Learned estimates of DFT results for possibly hypothetical materials (not calculations):

Calculations on Ni(111) deposited on litharge-type PbO(001) with ML-r2SCAN+rVV10 with HSE06 band edges yield a Schottky barrier Φ<sub>n</sub> of 0.72 eV.
With ML-r2SCAN+rVV10 with HSE06 band edges, we obtain for V(110) on ZnF2(110) (rutile structure) a Schottky barrier Φ<sub>n</sub> of 1.34 eV.
With ML-r2SCAN+rVV10 with HSE06 band edges, we obtain for Ru(0001) deposited on orthorhombic perovskite-type YAlO<sub>3</sub>(001) a Schottky barrier Φ<sub>n</sub> of 3.54 eV.
Calculations on W(110) deposited on shcherbinaite-type V<sub>2</sub>O<sub>5</sub>(001) with ML-r2SCAN+rVV10 with HSE06 band edges yield a Schottky barrier Φ<sub>n</sub> of 0.37 eV.
With ML-r2SCAN+rVV10 with HSE06 band edges, we obtain for Cd(0001) on HfO2(−111) (baddeleyite structure) a Schottky barrier Φ<sub>n</sub> of 1.50 eV.
Calculations on Pb(111) on NaF(110) (rock salt structure) with ML-r2SCAN+rVV10 with HSE06 band edges yield a Schottky barrier Φ<sub>n</sub> of 3.46 eV.
With ML-r2SCAN+rVV10 with HSE06 band edges, we obtain for Pb(001) deposited on β-YF3-type YF<sub>3</sub>(111) a Schottky barrier Φ<sub>n</sub> of 4.05 eV.
Calculations on Zn(0001) deposited on rock salt-type LiF(001) with ML-r2SCAN+rVV10 with HSE06 band edges yield a Schottky barrier Φ<sub>n</sub> of 5.94 eV.
Calculations on Au(001) deposited on TiO2-ended cubic perovskite-type BaTiO<sub>3</sub>(001) with ML-r2SCAN+rVV10 with HSE06 band edges yield a Schottky barrier Φ<sub>n</sub> of 0.38 eV.
With ML-r2SCAN+rVV10 with HSE06 band edges, we obtain for Cu(111) on CdF2(110) (fluorite structure) a Schottky barrier Φ<sub>n</sub> of 0.92 eV.
Calculations on Mg(0001) deposited on rock salt-type LiCl(001) with ML-r2SCAN+rVV10 with HSE06 band edges yield a Schottky barrier Φ<sub>n</sub> of 3.62 eV.
With ML-r2SCAN+rVV10 with HSE06 band edges, we obtain for In(101) deposited on lithium niobate-type LiTaO<sub>3</sub>(11−20) a Schottky barrier Φ<sub>n</sub> of 0.92 eV.
With ML-r2SCAN+rVV10 with HSE06 band edges, we obtain for Ni(001) on KMgF3(110) (cubic perovskite structure) a Schottky barrier Φ<sub>n</sub> of 3.37 eV.
Calculations on Cu3Au(111) on BaWO4(101) (scheelite structure) with ML-r2SCAN+rVV10 with HSE06 band edges yield a Schottky barrier Φ<sub>n</sub> of 3.02 eV.
Calculations on Be(0001) deposited on litharge-type SnO(001) with ML-r2SCAN+rVV10 with HSE06 band edges yield a Schottky barrier Φ<sub>n</sub> of -0.05 eV.
Calculations on Ga(010) deposited on scheelite-type PbWO<sub>4</sub>(001) with ML-r2SCAN+rVV10 with HSE06 band edges yield a Schottky barrier Φ<sub>n</sub> of 1.18 eV.
With ML-r2SCAN+rVV10 with HSE06 band edges, we obtain for Zr(0001) deposited on Al<sub>2</sub>O<sub>3</sub>(01−12) (corundum type) a Schottky barrier Φ<sub>n</sub> of 3.32 eV.
With ML-r2SCAN+rVV10 with HSE06 band edges, we obtain for Zn(0001) deposited on olivine-type BeAl<sub>2</sub>O<sub>4</sub>(101) a Schottky barrier Φ<sub>n</sub> of 4.16 eV.
With ML-r2SCAN+rVV10 with HSE06 band edges, we obtain for Pt(001) deposited on matlockite-type LaOBr(001) a Schottky barrier Φ<sub>n</sub> of 2.08 eV.
With ML-r2SCAN+rVV10 with HSE06 band edges, we obtain for Cu(001) deposited on rock salt-type LiF(001) a Schottky barrier Φ<sub>n</sub> of 6.22 eV.
With ML-r2SCAN+rVV10 with HSE06 band edges, we obtain for CuZn(110) on SiO2(110) (rutile structure) a Schottky barrier Φ<sub>n</sub> of 3.31 eV.
Calculations on Cu(001) on Ga2O3(010) (β-gallia structure) with ML-r2SCAN+rVV10 with HSE06 band edges yield a Schottky barrier Φ<sub>n</sub> of 1.26 eV.
With ML-r2SCAN+rVV10 with HSE06 band edges, we obtain for CuAu(101) on LiF(001) (rock salt structure) a Schottky barrier Φ<sub>n</sub> of 6.50 eV.
With ML-r2SCAN+rVV10 with HSE06 band edges, we obtain for Be(0001) deposited on monoclinic tungsten trioxide-type WO<sub>3</sub>(001) a Schottky barrier Φ<sub>n</sub> of 0.11 eV.